# Output of a DFT surrogate for real and hypothetical materials (not calculations)

Q: What does ML-r2SCAN+rVV10 give for NaLaSe2 (space group No. 166) (at 300 kelvin)?
A: The frequency at 90% cumulative lattice thermal conductivity is 118 cm⁻¹.

Q: What does ML-r2SCAN give for Sc2MgRh4Zn (space group R-3m)?
A: The reflectance at 450 nm is 41.5 %.

Q: What does ML-r2SCAN give for scandium chromite (ScCrO3) (space group No. 148)?
A: The arithmetic mean of the phonon frequencies is 396 cm⁻¹.

Q: What does ML-r2SCAN give for SrGeN2 (space group I-42d)?
A: The m_e* (∥ ab) is 0.32 m_0.